Neural-network predictions for known or invented materials (not simulated directly).

According to ML-r²SCAN+rVV10 with HSE06 band edges, the point defect $\mathrm{N_{i}}$ in CaSr$_{2}$Te$_{3}$ [P-3m1] (in the growth regime where the defect forms most readily) (remark: further charges may be stable) has a formation energy with Fermi level in mid gap of 3.21 eV.